Surrogate-model predictions

## P6/mmm SrAg₅(101̄0) covered by P6₃/mmc Sr(0001)
estimated r2SCAN+rVV10 results
work of separation: 1.52 J/m²

## film of Hf(0001) on BaO-terminated BaZrO₃(001) (cubic perovskite type)
estimated r2SCAN+rVV10 results
remark: this method failed a lab check: a work of adhesion's change between two substrates
work of separation: 1.23 J/m²

## I4₁/a BaAu₂O₄(110) covered by I4/mcm Ta₂Si(112)
estimated r2SCAN+rVV10 results
remark: this method failed a lab check: work of separation
work of separation: 4.48 J/m²

## P3̄1c Ti₃O(0001) covered by Im3̄m Li(100)
estimated r2SCAN+rVV10 results
work of separation: 1.82 J/m²

## F4̄3m GaSb(110) covered by Pm3̄m ThTe(110)
estimated r2SCAN+rVV10 results
remark: this method failed a lab check: work of separation
work of separation: 1.25 J/m²

## film of NiAl(110) on Ta₃N₅(110) (pseudobrookite type)
estimated r2SCAN+rVV10 results
remark: this method failed its lab check
work of separation: 1.34 J/m²

## P6₃/mmc V₂GaC(0001) covered by Pnma ZrGe(010)
estimated r2SCAN+rVV10 results
work of separation: 4.02 J/m²

## film of V(110) on TiAl-terminated Ti₃AlC(111) (antiperovskite type)
estimated r2SCAN+rVV10 results
remark: this method has passed no lab check, and failed one on pairs that react
work of separation: 4.78 J/m²

## Im3̄m Li(100) covered by P6/mmm ScB₂(0001)
estimated r2SCAN+rVV10 results
work of separation: 4.16 J/m²

## P6₃mc InN(101̄0) covered by Cmcm BaZnOS(110)
estimated r2SCAN+rVV10 results
work of separation: 1.64 J/m²

## Fdd2 Sr₃P₄(100) covered by Pm3̄m VTc(110)
estimated r2SCAN+rVV10 results
remark: this method failed a lab check: work of separation
work of separation: 2.82 J/m²

## R3̄m RbLaSe₂(101̄4) covered by Pnma GeSe(100)
estimated r2SCAN+rVV10 results
work of separation: 0.47 J/m²